Compound  Space group  Method  Remark  Highest optical phonon frequency at Γ [cm^-1]
ScZnCsS₃  Cmcm  ML-r2SCAN+rVV10  without LO-TO splitting  360
SrSiAs2  I-42d  ML-DFT (r2SCAN)  without LO-TO splitting  402
MoTlScO₆  P-1  ML-DFT (r2SCAN)  without LO-TO splitting  817
FeRbF₄  P2₁/m  ML-r2SCAN+U  without LO-TO splitting  584
Cd₃MgS₄  P-4m2  ML-DFT (r2SCAN)  without LO-TO splitting  343
YMgIn3SnN6  P21  ML-r2SCANh  without LO-TO splitting  666
CdLaLiBaSe₅  P2₁/m  ML-DFT (r2SCAN)  without LO-TO splitting  312
Co(OH)F  R3m  ML-r2SCAN+U  without LO-TO splitting  3343
InTl₃Nb₁₂O₃₆  Cc  ML-DFT (r2SCAN)  without LO-TO splitting  923
ZrAs₂Se  P4mm  ML-r2SCAN+rVV10  without LO-TO splitting  257
Cu₁₀Ba₃Rb₃P₆O₂₆  C2/c  ML-r2SCAN+U  without LO-TO splitting  1140
Nd₃Ba₁₀SbN₁₀  P-4m2  ML-DFT (r2SCAN)  without LO-TO splitting  560
ScTiCrTe₄  Cm  ML-DFT (r2SCAN)  without LO-TO splitting  259
PHF₄  Pnma  ML-r2SCAN+rVV10  without LO-TO splitting  2334
ZnBeGe₂As₄  I-4  ML-DFT (r2SCAN)  without LO-TO splitting  493
PtAlIrO6  P-31c  ML-DFT (r2SCAN)  without LO-TO splitting  712